Estimated by a model fitted to DFT

crystal & functional & remark & work of separation [J/m²] \\
\hline
Imma BaAg₂(112)/Pnma IrSi(101) & ML-estimated r2SCAN+rVV10 & - & 2.1 \\
Fm-3m LaH₂(111)/Fm-3m NaCl(110) & ML-estimated r2SCAN+rVV10 & this method failed a lab check: work of separation & 0.44 \\
Fm-3m LaS(100)/P4/mmm BaNb₄O₆(001) & ML-estimated r2SCAN+rVV10 & - & 2.29 \\
P63/mcm Hf5Ge3(10-10) on I-42d ZnSiAs2(110) & ML-estimated r2SCAN+rVV10 & this method failed a lab check: work of separation & 2.56 \\
Pd(001)/Zr-terminated SrZrO₃(010) & ML-estimated r2SCAN+rVV10 & this method failed a lab check: a work of adhesion's change between two substrates & 1.46 \\
I4/mcm Zr₂Si(211)/I4/mmm Rb₂HgO₂(001) & ML-estimated r2SCAN+rVV10 & this method failed a lab check: work of separation & 0.33 \\
R-3 MnTiO₃(01-12)/P-43m Cu₃NbS₄(110) & ML-estimated r2SCAN+rVV10 & - & 0.74 \\
Pmmn RuB₂(110)/Im-3m Nb(100) & ML-estimated r2SCAN+rVV10 & - & 4.81 \\
Cmcm Nb₂B₃(010)/Cmcm TaB(010) & ML-estimated r2SCAN+rVV10 & - & 7.46 \\
I-43m Pd₁₆S₇(110)/P6₃/mmc Ru₂B₃(10-10) & ML-estimated r2SCAN+rVV10 & - & 3.31 \\
K(110) on LaInO3(100) (orthorhombic perovskite structure) & ML-estimated r2SCAN+rVV10 & this method failed a lab check: a work of adhesion's change between two substrates & 0.9 \\
I4/mmm Mn2Au(110) on Pm-3m ThRh3(100) & ML-estimated r2SCAN+rVV10 & - & 3.88 \\
Pt(001)/Sr₂TiO₄(001) & ML-estimated r2SCAN+rVV10 & this method failed a lab check: a work of adhesion's change between two substrates & 1.41 \\
P6/mmm YSi2(10-10) on P-3m1 TiS2(0001) & ML-estimated r2SCAN+rVV10 & this method failed a lab check: work of separation & 0.57 \\
Fm-3m Ag(100)/Cc Cu₂SiS₃(010) & ML-estimated r2SCAN+rVV10 & this method failed a lab check: work of separation & 1.06 \\
Fm-3m Au(110)/Fd-3m CoAl₂O₄(100) & ML-estimated r2SCAN+rVV10 & this method failed a lab check: work of separation & 1.24 \\
Pt₃Sn(111)/zinc blende-type SiC(110) & ML-estimated r2SCAN+rVV10 & this method failed its lab check & 3.28 \\
Fm-3m Al(111)/P6₃/m Nb₃Se₄(10-10) & ML-estimated r2SCAN+rVV10 & - & 1.38 \\
Fm-3m Co₂MnSi(110)/P4/nmm AgLaOS(001) & ML-estimated r2SCAN+rVV10 & this method failed a lab check: work of separation & 1.72 \\
Pm-3m YZn(100)/P6₃/mmc Mg(0001) & ML-estimated r2SCAN+rVV10 & - & 1.84 \\
Fm-3m ErSb(100)/Cmcm Pd₃S(110) & ML-estimated r2SCAN+rVV10 & - & 2.24 \\
P6₃/mmc La(0001)/Fd-3m ZrW₂(111) & ML-estimated r2SCAN+rVV10 & - & 3.52 \\
Fm-3m InTe(111) on R-3c Ni3C(01-12) & ML-estimated r2SCAN+rVV10 & - & 2.55 \\
I4/mcm W₂B(101)/Pnma BaH₂(011) & ML-estimated r2SCAN+rVV10 & this method failed a lab check: work of separation & 1.88 \\